These calculated values have been blurred a little, so none is exact

| Compound | Symmetry | Case | Functional | Remark | Result |
|---|---|---|---|---|---|
| monoclinic HfO2 | - | aluminum substituting for hafnium next to a titanium atom occupying a hafnium site | approximate HSE06 | the host may rearrange around Al_Hf–Ti_Hf(+1) | distance of the +1/0 level below the conduction band 4.89 eV |
| 4H-SiC | - | Sc_Si-V_Si complex | approximate HSE06 | Sc_Si–v_Si(0) can rearrange into a lower defect; the host may rearrange around Sc_Si–v_Si(0); Sc_Si–v_Si(-1) can rearrange into a lower defect; Sc_Si–v_Si can rearrange into a lower defect | transition level below conduction band (0/-1) 2.61 eV |
| crystalline InGaZnO4, with Ga and Zn ordered in rows | - | Zn on Ga's site | approximate HSE06 | - | depth of the +1/0 level below the CBM 2.35 eV |
| wurtzite AlN | - | Zr_Al-V_N pair | approximate HSE06 | Zr_Al–v_N(+4) may not be converged; at or just beyond a band edge in HSE06 | energy of the +4/+3 transition below the conduction band bottom 6.13 eV |
| rhombohedral perovskite LaAlO3 | - | Ca_La substitution paired with a N_O substitution | approximate HSE06 | Ca_La–N_O(+6) may not be converged; Ca_La–N_O(+5) may not be converged | +6/+5 transition level relative to the CBM (downward) 4.66 eV |
| zinc-blende SiGe | F-43m | P substituting for Ge paired with an empty Si lattice site at nearest-neighbour distance, an ordered alloy | approximate HSE06 | at or just beyond a band edge in HSE06 | ε(-2/-3) measured down from the conduction band edge 0.27 eV |
| zinc-blende InP | - | complex of C occupying one P site and a single Zn atom replacing In at nearest-neighbour separation | approximate HSE06 | - | -1/-2 level below the conduction band minimum 0.3 eV |
| m-ZrO2 | - | C_O-H_i complex | approximate HSE06 | - | transition level below conduction band (+1/-1) 2.19 eV |
| MgO | Fm-3m | single B atom replacing Mg and a single F atom replacing O side by side | approximate HSE06 | B_Mg–F_O can rearrange into a lower defect | CBM-referenced depth of ε(+1/0) 1.51 eV |
| hexagonal La2O3 | - | nearest-neighbor pair of a Ge_La substitution and a Ge_La substitution | approximate HSE06 | the host may rearrange around Ge_La–Ge_La(+3) | depth of the +3/+2 level below the CBM 4.83 eV |
| beta-Ga2O3 | C2/m | Ca_Ga substitutional defect and C occupying one O site on neighbouring sites | approximate HSE06 | the host may rearrange around C_O–Ca_Ga(+1) | CBM-referenced depth of ε(+1/0) 0.55 eV |
| bulk hexagonal BN | - | Be_B-C_N complex | approximate HSE06 | - | CBM-referenced depth of ε(0/-1) 4.03 eV |